Estimates for ideal, clean interfaces

Q: What does estimated r2SCAN+rVV10 give for MoP(0001) [P-6m2] on top of FePt(001) [P4/mmm]?
A: The ideal work of separation is 5.53 J m⁻².

Q: What does estimated r2SCAN+rVV10 give for IrSi(011) [Pnma] on top of CdP₂(100) [Pna2₁] (remark: this method failed a lab check: work of separation)?
A: The ideal work of separation is 1.55 J m⁻².

Q: What does estimated r2SCAN+rVV10 give for Fd-3m LuRh2(110) on P-4m2 InGaAs2(100) [zincblende (110)] (remark: this method failed a lab check: work of separation)?
A: The ideal work of separation is 2.67 J m⁻².

Task: estimate the estimated r2SCAN+rVV10 result for I4/mmm OsAl2(001) on P42/mnm ZnF2(100).
Answer: ideal work of separation 2.11 J m⁻²

Q: What does estimated r2SCAN+rVV10 give for P63/mmc NbSe2(0001) on Fm-3m ThN(111)?
A: The ideal work of separation is 2.56 J m⁻².

Task: estimate the estimated r2SCAN+rVV10 result for Ir₂P(111) [Fm-3m] on top of NiS(02-21) [R3m].
Answer: ideal work of separation 2.43 J m⁻²

Q: What does estimated r2SCAN+rVV10 give for Pmmn CuTe(001) on P21/c Co2Al9(011)?
A: The ideal work of separation is 0.76 J m⁻².

Q: What does estimated r2SCAN+rVV10 give for SrF₂(111) [Fm-3m] on top of Cs₂PbCl₆(111) [Fm-3m]?
A: The ideal work of separation is 0.33 J m⁻².

Task: estimate the estimated r2SCAN+rVV10 result for TiAlN₂(001) [P4/mmm] [rock salt (100)] on top of ZrO₂(100) [P4₂/nmc] (remark: this method failed a lab check: work of separation).
Answer: ideal work of separation 2 J m⁻²

Task: estimate the estimated r2SCAN+rVV10 result for Sr(001) on Sc-ended ScB2(0001) (aluminium diboride structure) (remark: this method has passed no lab check, and failed one on pairs that react).
Answer: ideal work of separation 1.28 J m⁻²

Task: estimate the estimated r2SCAN+rVV10 result for Ti(0001) [P6₃/mmc] on top of RbLaSe₂(0001) [R-3m] (remark: this method failed a lab check: work of separation).
Answer: ideal work of separation 0.3 J m⁻²

Q: What does estimated r2SCAN+rVV10 give for MgAu(100) [Pm-3m] on top of TbTe(100) [Fm-3m]?
A: The ideal work of separation is 1.26 J m⁻².